Surrogate-model predictions (not calculations):

formula  space group  functional  effective mass (holes) [m_0]
NbSe2Cl2  Pm  ML-r2SCAN+rVV10  2.39